Properties predicted by machine learning for materials that may not exist (not simulated directly)

When a (010) slab of Eu1 Lu2 Po4 (P2/m) is calculated with ML-r2SCAN+rVV10, the work function Φ is 3.9 eV.